compound; space group; method; result
W13Ga3CrLa2C9; Pmmn, #59; ML-r2SCAN; predicted band gap 0.00 eV
In27P26N; F-43m, #216; ML-r2SCAN+rVV10; energy of formation -0.33 eV per atom